formula  symmetry  functional  remark  result
Al1 Be1 Li1 Mg1 Te4  I-4  ML-DFT-HSE06  -  estimated energy band gap 2.94 eV
B1 Ba3 O3 Sb1  P63/mmc  ML-DFT-r2SCAN  -  rigidity modulus 28.0 GPa
InGaAs (In content 56.25%)/Al0.125Ga0.875As0.0625Sb0.9375 interface, pseudomorphic on InAs0.9375P0.0625(001)  -  ML-HSE06 + SOC  this method failed a lab check  conduction band step from In0.5625Ga0.4375As to Al0.125Ga0.875As0.0625Sb0.9375 0.87 eV
InAs0.5P0.5/Al0.625Ga0.375As0.4375Sb0.5625 on In0.25Al0.75As(001)  -  ML-HSE06 + SOC  this method failed a lab check  valence band step from Al0.625Ga0.375As0.4375Sb0.5625 to InAs0.5P0.5 -0.37 eV